Values estimated by a neural network for possibly hypothetical materials (not simulated directly).

ML-r2SCAN with hybrid band edges predicts that amorphous Hf0.8Ge0.2O2 in contact with InGaAs2 (remark: a learned potential made the glass; this method failed a lab check) has a conduction band offset (Hf0.8Ge0.2O2 relative to InGaAs2) of 2.77 eV.